Surrogate-model predictions for materials that may not exist (not first-principles results).

ML-DFT-PBEsol run on titanium indium germanide TiIn2Ge (P6_3/mmc, #194) finished: electron-phonon resistivity at 300 K = 42.3 μΩ·cm
ML-PBEsol + SOC run on yttrium silicide Y30Si19 (P-31m, #162) finished: electron-phonon resistivity at 300 K = 174 μΩ·cm
ML-PBEsol + SOC run on B20 GaPd finished: electron-phonon resistivity at 300 K = 17.1 μΩ·cm
ML-DFT-r2SCAN run on rhodium palladium silicide RhPd3Si8 (Pm-3m, #221) finished: electron-phonon resistivity at 300 K = 19.1 μΩ·cm
ML-DFT-r2SCAN run on AlPt3Ga3 intermetallic (R-3, #148) finished: electron-phonon resistivity at 300 K = 27.4 μΩ·cm
ML-DFT-r2SCAN run on yttrium scandium germanide YSc15Ge32 (Cm, #8) finished: electron-phonon resistivity at 300 K = 46.2 μΩ·cm
ML-PBEsol + SOC run on Y16Cu4P6RuS12 (C2/m, #12) finished: electron-phonon resistivity at 300 K = 71 μΩ·cm
ML-DFT-PBEsol run on IrGa2Al6 (Pm) finished: electron-phonon resistivity at 300 K = 25.6 μΩ·cm
ML-DFT-r2SCAN run on calcium carbide CaC6 (P6/mmm, #191) finished: electron-phonon resistivity at 300 K = 16.7 μΩ·cm
ML-DFT-r2SCAN run on Sr2Pd3Bi5 (Cmc21) finished: electron-phonon resistivity at 300 K = 153 μΩ·cm
ML-PBEsol + SOC run on PdPb2 intermetallic (C2/m, #12) finished: electron-phonon resistivity at 300 K = 31.9 μΩ·cm
ML-DFT-r2SCAN run on Fe13Ge3 (Amm2) finished: electron-phonon resistivity at 300 K = 34.2 μΩ·cm